Calculated results with some random noise added

approximate HSE gives Hf-site In next to F at an interstitial site (In_Hf–F_i) in monoclinic HfO2 [P21/c, #14] (remark: In_Hf–F_i can rearrange into a lower defect; F_i can rearrange into a lower defect) a binding energy (positive if they attract) (In_Hf(-1) + F_i(-1) → In_Hf–F_i(-2)) of -0.36 eV.
approximate HSE predicts that O-site F next to Zr-site Hf (F_O–Hf_Zr) in baddeleyite (ZrO2) has a binding energy (positive if they attract) (F_O(0) + Hf_Zr(0) → F_O–Hf_Zr(0)) of -0.47 eV.
approximate HSE gives Si-site Ga next to Si-site Zr (Ga_Si–Zr_Si) in low quartz (SiO2) a binding energy (positive if they attract) (between neutral defects) of 0.19 eV.
approximate HSE gives O-site N next to O-site N (N_O–N_O) in ZrSiO4 [I41/amd, #141] a binding energy (positive if they attract) (N_O(-1) + N_O(-1) → N_O–N_O(-2)) of -0.46 eV.
approximate HSE predicts that Ga-site Hf next to O-site S (Hf_Ga–S_O) in monoclinic Ga2O3 (remark: Hf_Ga–S_O(+5) may not be converged; the host may rearrange around Hf_Ga–S_O(+5); S_O(+4) may not be converged; the host may rearrange around S_O(+4)) has a binding energy (positive if they attract) (Hf_Ga(+1) + S_O(+4) → Hf_Ga–S_O(+5)) of -1.73 eV.
approximate HSE gives the divacancy (V_Si–V_Si) in diamond cubic Si a binding energy (positive if they attract) (v_Si(0) + v_Si(0) → v_Si–v_Si(0)) of 2.22 eV.
approximate HSE gives a vacancy of O next to a vacancy of O in anatase TiO2 [I41/amd] a binding energy (positive if they attract) (between neutral defects) of -0.24 eV.
approximate HSE predicts that In-site Si next to In-site Ti (Si_In–Ti_In) in bixbyite In2O3 has a binding energy (positive if they attract) (Si_In(+1) + Ti_In(+1) → Si_In–Ti_In(+2)) of 0.32 eV.